Machine-learning estimates, not calculations

{"compound": "hexagonal PtSn (10-10)/orthorhombic InPO4 (011) junction", "method": "ML-predicted r2SCAN+rVV10", "remark": "this method failed a lab check: work of separation", "W_sep [J m⁻²]": 0.84}
{"compound": "P-3m1 HfTe2(0001) on P21/m TiS3(001)", "method": "ML-predicted r2SCAN+rVV10", "remark": "this method failed a lab check: work of separation", "W_sep [J m⁻²]": 0.32}
{"compound": "hexagonal Ti (10-11)/cubic CaSe (100) junction", "method": "ML-predicted r2SCAN+rVV10", "remark": "this method failed a lab check: work of separation", "W_sep [J m⁻²]": 1.23}
{"compound": "P-62m TaN(10-10) on P-31m SrSb2O6(10-11)", "method": "ML-predicted r2SCAN+rVV10", "remark": "this method failed a lab check: work of separation", "W_sep [J m⁻²]": 3.17}
{"compound": "rhombohedral B (01-12)/hexagonal GaN (10-10) junction", "method": "ML-predicted r2SCAN+rVV10", "W_sep [J m⁻²]": 2.79}
{"compound": "hexagonal Ru2B3 (10-11)/rock-salt TbTe (100) junction", "method": "ML-predicted r2SCAN+rVV10", "W_sep [J m⁻²]": 2.25}
{"compound": "hexagonal TaB2 (10-11)/C15 ScNi2 (110) junction", "method": "ML-predicted r2SCAN+rVV10", "W_sep [J m⁻²]": 3.76}
{"compound": "trigonal Ni2In3 (01-11)/trigonal Ti2O (01-11) junction", "method": "ML-predicted r2SCAN+rVV10", "W_sep [J m⁻²]": 2.27}
{"compound": "wurtz-stannite Cu2CdSiSe4 (010)/trigonal MgBr2 (0001) junction", "method": "ML-predicted r2SCAN+rVV10", "W_sep [J m⁻²]": 0.2}
{"compound": "orthorhombic PdSi (111)/cubic GaN (110) junction", "method": "ML-predicted r2SCAN+rVV10", "remark": "this method failed a lab check: work of separation", "W_sep [J m⁻²]": 2.42}
{"compound": "cubic HfRu (110)/fcc Rh (110) junction", "method": "ML-predicted r2SCAN+rVV10", "W_sep [J m⁻²]": 5.18}
{"compound": "tetragonal TiAl (101)/tetragonal CuInS2 (110) junction", "method": "ML-predicted r2SCAN+rVV10", "remark": "this method failed a lab check: work of separation", "W_sep [J m⁻²]": 2.05}
{"compound": "rhombohedral HgIn (11-20)/monoclinic Pt3Si (11-1) junction", "method": "ML-predicted r2SCAN+rVV10", "W_sep [J m⁻²]": 2.28}
{"compound": "Pm-3m LaPd3(100) on P4/mmm FePt(001)", "method": "ML-predicted r2SCAN+rVV10", "W_sep [J m⁻²]": 4.07}
{"compound": "I4/m Ti5Te4(100) on Fm-3m K2Te(111)", "method": "ML-predicted r2SCAN+rVV10", "remark": "this method failed a lab check: work of separation", "W_sep [J m⁻²]": 0.18}
{"compound": "spinel Co3O4 (100)/tetragonal BaCu2O2 (001) junction", "method": "ML-predicted r2SCAN+rVV10", "W_sep [J m⁻²]": 2.86}
{"compound": "tetragonal Nb3Si2 (100)/hexagonal Tc (10-10) junction", "method": "ML-predicted r2SCAN+rVV10", "W_sep [J m⁻²]": 4.57}
{"compound": "RuAl (110) deposited on B-type pentoxide-structured Ta2O5 (110)", "method": "ML-predicted r2SCAN+rVV10", "remark": "this method failed a lab check: a work of adhesion's change between two substrates", "W_sep [J m⁻²]": 1.35}
{"compound": "marcasite-type NiSb2 (110)/fcc Cu (100) junction", "method": "ML-predicted r2SCAN+rVV10", "W_sep [J m⁻²]": 2.4}
{"compound": "fcc Pd (111)/hexagonal Hf5Ge3 (10-10) junction", "method": "ML-predicted r2SCAN+rVV10", "W_sep [J m⁻²]": 5.04}
{"compound": "monoclinic Nb2Se (100)/cubic Pd3Sn (110) junction", "method": "ML-predicted r2SCAN+rVV10", "W_sep [J m⁻²]": 2.4}
{"compound": "Hf(0001) on CaMoO4(001) (scheelite structure)", "method": "ML-predicted r2SCAN+rVV10", "remark": "this method failed a lab check: a work of adhesion's change between two substrates", "W_sep [J m⁻²]": 2.91}
{"compound": "WC-type MoP (0001)/hexagonal Ti (0001) junction", "method": "ML-predicted r2SCAN+rVV10", "W_sep [J m⁻²]": 5.38}
{"compound": "Fm-3m Co2MnGe(100) on P63/mmc Ti2AlN(10-10)", "method": "ML-predicted r2SCAN+rVV10", "W_sep [J m⁻²]": 3.41}